Output of a DFT surrogate for real and hypothetical materials (not calculations)

formula & symmetry & functional & ε$_2$ at 0.75 eV excluding the intraband (Drude) term \\
\hline
AlIrCuTi & F$\bar{4}$3m & ML-DFT (r2SCAN) & 9.9 \\
EuCr2Sb2 & I4/mmm & ML-DFT (r2SCAN) & 20.3 \\
FeSi$_2$Pd$_3$Rh$_2$ & P4/m & ML-DFT (r2SCAN) & 40.2 \\
Y$_4$Mg$_4$Si$_2$Ag$_2$Au$_{19}$ & P3m1 & ML-DFT (r2SCAN) & 69 \\
Cu$_4$ThPt$_3$ & R$\bar{3}$m & ML-DFT (r2SCAN) & 56 \\
TiNb3C2Te2 & P3m1 & ML-DFT (r2SCAN) & 45.5 \\
PbPt$_2$Cu$_2$ & C2/c & ML-DFT (r2SCAN) & 54 \\
GaMnWC & P6$_3$mc & ML-DFT (r2SCAN) & 36.0 \\
Sr$_2$Rh$_3$Ca & P6/mmm & ML-DFT (r2SCAN) & 24.9 \\
Ga$_3$Dy$_5$Hf & P6$_3$/mcm & ML-DFT (r2SCAN) & 36.2 \\
La2Ni2Zn & Immm & ML-DFT (r2SCAN) & 48.7 \\
LiPtH3 & R-3m & ML-DFT (r2SCAN) & 12.0 \\
Mg6Sc8Co3Pt5 & P4/mmm & ML-DFT (r2SCAN) & 53 \\
Y$_2$Sc$_4$Cu$_5$B$_4$Ru & Cmmm & ML-DFT (r2SCAN) & 40.7 \\
TiMo4Al & C2/m & ML-DFT (r2SCAN) & 60 \\
PaCeBa$_2$P$_4$ & P2/m & ML-r²SCAN+rVV10 & 4.64 \\
AlScLaCa & F$\bar{4}$3m & ML-DFT (r2SCAN) & 38.3 \\
Si$_2$Mg$_3$Ni$_2$ & Cmmm & ML-DFT (r2SCAN) & 30.3 \\
Ba$_2$Zr$_4$InGe$_{10}$W & Cmce & ML-DFT (r2SCAN) & 36.5 \\
Ga$_6$Ti$_3$Ag & P$\bar{3}$m1 & ML-r²SCAN+rVV10 & 41.3 \\
La$_5$GeTe$_4$ & I4/m & ML-DFT (r2SCAN) & 2.43 \\
Be$_3$AuLa$_2$Ge$_4$ & P$\bar{4}$m2 & ML-DFT (r2SCAN) & 31.0 \\
Al$_8$Pd$_4$Th & I4/mmm & ML-DFT (r2SCAN) & 45.9 \\
Hf10Ge6Ga & I-42d & ML-DFT (r2SCAN) & 37.6 \\
Ca$_2$ZnGeIr & P$\bar{6}$2c & ML-DFT (r2SCAN) & 26.1 \\
PdAs3 & Im-3 & ML-DFT (r2SCAN) & 30.9 \\
CoZr$_2$C & R$\bar{3}$m & ML-DFT (r2SCAN) & 31.4 \\
Ti2Pd3 & Cmcm & ML-DFT (r2SCAN) & 42.9 \\
Ga$_4$W$_2$La & I4/mmm & ML-DFT (r2SCAN) & 34.2 \\
Au$_3$Ta$_2$Si & P6$_3$/mmc & ML-DFT (r2SCAN) & 43.3 \\
Al$_5$Ag & Cmmm & ML-DFT (r2SCAN) & 83 \\
In$_2$Cu$_2$Mg$_2$La & R$\bar{3}$m & ML-DFT (r2SCAN) & 34.9 \\